Estimates, from a fitted model

Columns: ML-estimated band gap [electron-volts]; ML-estimated dielectric constant
Cs₀.₂₅Li₀.₇₅I: 5.72 8.8
Ag₂Rb₂Te₄Zr: 1.73 9.3
O₆Sm₂SrZr: 5.00 23.9
Na2Si2Hg3Se8: 2.27 13.8
Ba₆N₁₁V₃W: 1.60 19.6
Br₄CsInO₁₂: 4.81 7.9
LiAlRhF6: 3.53 6.2
Na0.52K0.48Ag2PS4: 2.87 9.4
Ge0.1Pb0.9Se0.92S0.08: 0.29 223
B₁₁H₆K₅O₂₂: 6.70 5.3
Br₃H₃InN: 3.55 6.5
NaAl(SO3)2: 6.71 6.8
Bi₃N₄Nb₃Nd₂O₉: 2.06 65
La₄Mn₃O₆S₆: 1.32 20.5
O₃RuTi: 0.84 26.5
Ga₅.₆₃Gd₂.₃₇O₁₂: 4.76 12.7